Estimates for ideal, clean interfaces

{"formula": "V3B2(100) on La2Si2O7(001)", "xc": "ML-r²SCAN+rVV10", "remark": "this method failed a lab check: work of separation", "work of separation [J/m²]": 1.9}
{"formula": "SrAg5(0001) on K2PdCl4(001)", "xc": "ML-r²SCAN+rVV10", "remark": "this method failed a lab check: work of separation", "work of separation [J/m²]": 1.1}
{"formula": "SrN2O6(100) on Zn3P2(001)", "xc": "ML-r²SCAN+rVV10", "work of separation [J/m²]": 0.5}
{"formula": "P4/mmm PdHg(101) on Pnma Ca2Si(100)", "xc": "ML-r²SCAN+rVV10", "remark": "this method failed a lab check: work of separation", "work of separation [J/m²]": 1.4}
{"formula": "Fd-3m YNi2(100) on P4/nmm Ba2OTe(001)", "xc": "ML-r²SCAN+rVV10", "remark": "this method failed a lab check: work of separation", "work of separation [J/m²]": 1.1}
{"formula": "LaZn5(10-10) on Co2MnGe(111)", "xc": "ML-r²SCAN+rVV10", "work of separation [J/m²]": 3.7}
{"formula": "film of Ni(111) on rhombohedral MoB2-type MoB2(10−14)", "xc": "ML-r²SCAN+rVV10", "remark": "this method has passed no lab check, and failed one on pairs that react", "work of separation [J/m²]": 3.9}
{"formula": "Sr3GeO(100) on GeS(001)", "xc": "ML-r²SCAN+rVV10", "work of separation [J/m²]": 1.4}
{"formula": "film of Ce(111) on anti-CdI2-type Nb2C(01−11)", "xc": "ML-r²SCAN+rVV10", "remark": "this method has passed no lab check, and failed one on pairs that react", "work of separation [J/m²]": 3}
{"formula": "TaB2(10-11) on Ir3Ge7(110)", "xc": "ML-r²SCAN+rVV10", "work of separation [J/m²]": 2.4}
{"formula": "P-31m PbSb2O6(10-12) on Fm-3m SrO(100)", "xc": "ML-r²SCAN+rVV10", "work of separation [J/m²]": 1.1}
{"formula": "FePt(101) on Nb2GaC(0001)", "xc": "ML-r²SCAN+rVV10", "work of separation [J/m²]": 5}
{"formula": "film of Nb(110) on rock salt-type VN(001)", "xc": "ML-r²SCAN+rVV10", "remark": "this method has passed no lab check, and failed one on pairs that react", "work of separation [J/m²]": 3}
{"formula": "SrTl(110) on IrO2(100)", "xc": "ML-r²SCAN+rVV10", "work of separation [J/m²]": 2.8}
{"formula": "Tl(10-10) on Mo3B2(100)", "xc": "ML-r²SCAN+rVV10", "work of separation [J/m²]": 2}
{"formula": "IrO2(110) on TaP(101)", "xc": "ML-r²SCAN+rVV10", "work of separation [J/m²]": 3.1}
{"formula": "P-3m1 CaMg2Bi2(10-11) on Pnna BiTaO4(010)", "xc": "ML-r²SCAN+rVV10", "work of separation [J/m²]": 0.7}
{"formula": "Mg(10-10) on ZrH2(101)", "xc": "ML-r²SCAN+rVV10", "work of separation [J/m²]": 1.6}
{"formula": "PaAs(100) on SrSnO3(010)", "xc": "ML-r²SCAN+rVV10", "remark": "this method failed a lab check: work of separation", "work of separation [J/m²]": 3}
{"formula": "Hf(0001) on Ba2ZnN2(001)", "xc": "ML-r²SCAN+rVV10", "remark": "this method failed a lab check: work of separation", "work of separation [J/m²]": 1.5}
{"formula": "TiSe2(0001) on MgS(100)", "xc": "ML-r²SCAN+rVV10", "remark": "this method failed a lab check: work of separation", "work of separation [J/m²]": 0.3}
{"formula": "TiRu(100) on Ti5Si3(0001)", "xc": "ML-r²SCAN+rVV10", "work of separation [J/m²]": 4.4}
{"formula": "R-3c Fe2O3(0001) on P-3m1 CaMg2As2(0001)", "xc": "ML-r²SCAN+rVV10", "work of separation [J/m²]": 1.9}
{"formula": "film of Pb(001) on rock salt-type KBr(001)", "xc": "ML-r²SCAN+rVV10", "remark": "this method failed a lab check: a work of adhesion's change between two substrates", "work of separation [J/m²]": 0.3}
{"formula": "Nb3Au(100) on TaN(10-10) [P-62m]", "xc": "ML-r²SCAN+rVV10", "work of separation [J/m²]": 5.1}
{"formula": "PrCd(111) on LaRh2(111)", "xc": "ML-r²SCAN+rVV10", "work of separation [J/m²]": 3.2}
{"formula": "P63/mmc Ru(10-11) on Pmmn Cu3Al(100)", "xc": "ML-r²SCAN+rVV10", "work of separation [J/m²]": 4.2}
{"formula": "YH2(110) on WTe2(001)", "xc": "ML-r²SCAN+rVV10", "work of separation [J/m²]": 1.2}
{"formula": "Nb5Te4(100) on Ni2Si(100)", "xc": "ML-r²SCAN+rVV10", "work of separation [J/m²]": 1.3}
{"formula": "CuTe(001) on Ti5Si4(100)", "xc": "ML-r²SCAN+rVV10", "work of separation [J/m²]": 1.7}
{"formula": "InBi(102) on Cu2GeTe3(121)", "xc": "ML-r²SCAN+rVV10", "work of separation [J/m²]": 0.6}
{"formula": "Co2B(110) on AuSn(10-11)", "xc": "ML-r²SCAN+rVV10", "work of separation [J/m²]": 3.8}